# Machine-learning estimates for materials that may not exist (not calculations)

When YAgIn3 (I4mm) is calculated with ML-r²SCAN, the estimated band gap E_g is 0.00 eV.